{"formula": "Am2O3", "sg": "R-3c, No. 167", "xc": "ML-PBEsol+U", "remark": "without LO-TO splitting", "highest phonon wavenumber at q = 0 (without LO–TO splitting) [cm⁻¹]": 494}
{"formula": "Sr2CaWO6", "sg": "C2/m, No. 12", "xc": "ML-r2SCAN", "remark": "without LO-TO splitting", "highest phonon wavenumber at q = 0 (without LO–TO splitting) [cm⁻¹]": 826}
{"formula": "HgBe7Te8", "sg": "Pm", "xc": "ML-r2SCAN+rVV10", "remark": "without LO-TO splitting", "highest phonon wavenumber at q = 0 (without LO–TO splitting) [cm⁻¹]": 544}
{"formula": "BaCd(CO3)2", "sg": "R-3, No. 148", "xc": "ML-r2SCAN", "remark": "without LO-TO splitting", "highest phonon wavenumber at q = 0 (without LO–TO splitting) [cm⁻¹]": 1424}
{"formula": "YBi2PuO8", "sg": "P-6m2", "xc": "ML-r2SCAN", "remark": "without LO-TO splitting", "highest phonon wavenumber at q = 0 (without LO–TO splitting) [cm⁻¹]": 667}
{"formula": "TmBi2O4Br", "sg": "P4/mmm, No. 123", "xc": "ML-r2SCAN", "remark": "without LO-TO splitting", "highest phonon wavenumber at q = 0 (without LO–TO splitting) [cm⁻¹]": 551}
{"formula": "Rb4CdCl6", "sg": "R-3c, No. 167", "xc": "ML-HSEsol", "remark": "without LO-TO splitting", "highest phonon wavenumber at q = 0 (without LO–TO splitting) [cm⁻¹]": 221}
{"formula": "Ba2LaZr3AsO8", "sg": "P4/nmm", "xc": "ML-HSE06", "remark": "without LO-TO splitting", "highest phonon wavenumber at q = 0 (without LO–TO splitting) [cm⁻¹]": 776}
{"formula": "Hf5Cu2PbO13", "sg": "P21/c, No. 14", "xc": "ML-HSE06", "remark": "without LO-TO splitting", "highest phonon wavenumber at q = 0 (without LO–TO splitting) [cm⁻¹]": 794}
{"formula": "V4Zn6Ga6O27", "sg": "C2/c, No. 15", "xc": "ML-r2SCAN+U", "remark": "without LO-TO splitting", "highest phonon wavenumber at q = 0 (without LO–TO splitting) [cm⁻¹]": 1004}
{"formula": "RbLi2PO4", "sg": "Pmn21", "xc": "ML-r2SCAN", "remark": "without LO-TO splitting", "highest phonon wavenumber at q = 0 (without LO–TO splitting) [cm⁻¹]": 1075}
{"formula": "LaYAs2Cl2O7", "sg": "P21/m, No. 11", "xc": "ML-r2SCAN", "remark": "without LO-TO splitting", "highest phonon wavenumber at q = 0 (without LO–TO splitting) [cm⁻¹]": 914}
{"formula": "Pt4CoO8", "sg": "C2/m, No. 12", "xc": "ML-HSE06", "remark": "without LO-TO splitting", "highest phonon wavenumber at q = 0 (without LO–TO splitting) [cm⁻¹]": 699}
{"formula": "FeRh", "sg": "P6/mmm, No. 191", "xc": "ML-r2SCAN", "remark": "without LO-TO splitting", "highest phonon wavenumber at q = 0 (without LO–TO splitting) [cm⁻¹]": 256}
{"formula": "Y2BiInO7", "sg": "C2221, No. 20", "xc": "ML-r2SCAN", "remark": "without LO-TO splitting", "highest phonon wavenumber at q = 0 (without LO–TO splitting) [cm⁻¹]": 693}
{"formula": "NaBi3S5", "sg": "C2/m", "xc": "ML-r2SCAN", "remark": "without LO-TO splitting", "highest phonon wavenumber at q = 0 (without LO–TO splitting) [cm⁻¹]": 294}
{"formula": "Sr2TeF2", "sg": "I4/mmm, No. 139", "xc": "ML-r2SCAN+rVV10", "remark": "without LO-TO splitting", "highest phonon wavenumber at q = 0 (without LO–TO splitting) [cm⁻¹]": 289}
{"formula": "La3Mg2InTe6S2", "sg": "P1, No. 1", "xc": "ML-r2SCAN+rVV10", "remark": "without LO-TO splitting", "highest phonon wavenumber at q = 0 (without LO–TO splitting) [cm⁻¹]": 319}
{"formula": "leningradite PbCu3V2O8Cl2", "xc": "ML-r2SCAN", "remark": "without LO-TO splitting", "highest phonon wavenumber at q = 0 (without LO–TO splitting) [cm⁻¹]": 912}
{"formula": "MgOs2O6", "sg": "I41/acd", "xc": "ML-r2SCANh", "remark": "without LO-TO splitting", "highest phonon wavenumber at q = 0 (without LO–TO splitting) [cm⁻¹]": 810}
{"formula": "LaI3", "sg": "Cmcm, No. 63", "xc": "ML-r2SCAN+rVV10", "remark": "without LO-TO splitting", "highest phonon wavenumber at q = 0 (without LO–TO splitting) [cm⁻¹]": 141}
{"formula": "Na3SbO3", "sg": "I-43m, No. 217", "xc": "ML-r2SCAN", "remark": "without LO-TO splitting", "highest phonon wavenumber at q = 0 (without LO–TO splitting) [cm⁻¹]": 671}
{"formula": "PbLuAuS3", "sg": "R3m, No. 160", "xc": "ML-r2SCAN", "remark": "without LO-TO splitting", "highest phonon wavenumber at q = 0 (without LO–TO splitting) [cm⁻¹]": 357}
{"formula": "Mn3VTe4", "sg": "P63/mmc, No. 194", "xc": "ML-r2SCAN+rVV10", "remark": "without LO-TO splitting", "highest phonon wavenumber at q = 0 (without LO–TO splitting) [cm⁻¹]": 217}